Ga4GeZr5 (space group P4/mmm); ML-DFT-r2SCAN; ΔHf: -0.61 eV per atom
Gd2O5Sr2 (space group Cmcm); ML-r²SCAN+rVV10; ΔHf: -3.41 eV per atom
GaNbNi6 (space group P4/mmm); ML-DFT-r2SCAN; ΔHf: -0.29 eV per atom
IrNbV2 (space group Ama2); ML-DFT-r2SCAN; ΔHf: -0.48 eV per atom
GeIn (space group P63/mmc); ML-DFT-r2SCAN; ΔHf: 0.14 eV per atom
BaPd2Zn5 (space group Immm); ML-DFT-r2SCAN; ΔHf: -0.39 eV per atom
Cu4HfS4 (space group I-42m); ML-DFT-r2SCAN; ΔHf: -0.73 eV per atom
RbUTaO6 (space group Imma); ML-DFT-r2SCAN; ΔHf: -3.11 eV per atom
MnPd14Ga (space group P4/mmm); ML-DFT-r2SCAN; ΔHf: -0.22 eV per atom
Ca5Mn9Nb3Rh13Ta4 (space group P4/mmm); ML-DFT-r2SCAN; ΔHf: -0.43 eV per atom
Nb4O11 (space group P212121); ML-HSEsol; ΔHf: -2.59 eV per atom
Cr2NbW2Zn2 (space group P-6); ML-DFT-r2SCAN; ΔHf: 0.12 eV per atom